Surrogate-model predictions

I23 Bi12GeO20(110) on Fm-3m HfO2(110) by ML-predicted r2SCAN+rVV10 -> W_sep 1.51 J m⁻²